# Values estimated by a neural network for known or invented materials (not first-principles results)

We ran ML-r²SCAN on Cd5 Fe8 Ga6 Mn2 Te28 in I-42m and found that its shear modulus is 14.8 GPa.